Machine-learning estimates, not calculations

formula	functional	remark	work of separation [J/m²]
I4/mmm ZrH2(112) on R-3m CsICl2(11-20)	ML-predicted r²SCAN+rVV10	this method failed a lab check: work of separation	1.8
Cu2ZnSnS4 (100) covered by ScB2 (11-20)	ML-predicted r²SCAN+rVV10	this method failed a lab check: work of separation	2.2
RuAl2 (111) covered by InGaP2 (100) [zincblende (110)]	ML-predicted r²SCAN+rVV10	-	1.7
CuPd(110) on Ru-ended RuSi(111) (caesium chloride structure)	ML-predicted r²SCAN+rVV10	this method has passed no lab check, and failed one on pairs that react	3.3
Im-3m K(111) on Fd-3m LiZn(111)	ML-predicted r²SCAN+rVV10	-	0.5
Pnnm OsSb2(010) on Fd-3m C(111)	ML-predicted r²SCAN+rVV10	-	3.3
MgF2 (100) covered by Sr2GeSe4 (010)	ML-predicted r²SCAN+rVV10	-	0.5
P63mc MoN(10-11) on P-6m2 MoC(10-11)	ML-predicted r²SCAN+rVV10	-	5.6
LaBi (100) covered by HfN (100)	ML-predicted r²SCAN+rVV10	-	1.3
ScAl3C3 (10-12) covered by CuGaS2 (110)	ML-predicted r²SCAN+rVV10	-	1.6
Ti3AlC (100) covered by FePt (101)	ML-predicted r²SCAN+rVV10	-	3.7
TiPtSn (110) covered by ZnTe (110)	ML-predicted r²SCAN+rVV10	-	1.8
Cmcm YGe3(001) on P-3m1 SrZn2P2(0001)	ML-predicted r²SCAN+rVV10	this method failed a lab check: work of separation	1.2
I4/mmm KrF2(112) on R-3 NiTiO3(0001)	ML-predicted r²SCAN+rVV10	-	1.2
Rh2P (111) covered by Tc (0001)	ML-predicted r²SCAN+rVV10	-	3.4
Al (111) covered by Ra (100)	ML-predicted r²SCAN+rVV10	-	1
BaSnO3 (100) covered by Ta5B6 (111)	ML-predicted r²SCAN+rVV10	this method failed a lab check: work of separation	2.5
Pnnm In4Se3(010) on Fm-3m HfO2(111)	ML-predicted r²SCAN+rVV10	-	0.2
P-6m2 NbN(10-10) on P63/mmc Ti2InN(10-10)	ML-predicted r²SCAN+rVV10	-	2.2
NiAl (110) coating on olivine-structured BeAl2O4 (101)	ML-predicted r²SCAN+rVV10	this method failed a lab check: a work of adhesion's change between two substrates	1.1
Ga(010) on Sc2Si2O7(110) (thortveitite structure)	ML-predicted r²SCAN+rVV10	this method failed a lab check: a work of adhesion's change between two substrates	0.5
RbF (100) covered by Dy (10-10)	ML-predicted r²SCAN+rVV10	this method failed a lab check: work of separation	0.6
Pnma Ir2Si(001) on Fm-3m ScS(100)	ML-predicted r²SCAN+rVV10	-	2.4
Pmmn Cu3Al(100) on Fd-3m YNi2(111)	ML-predicted r²SCAN+rVV10	-	3.2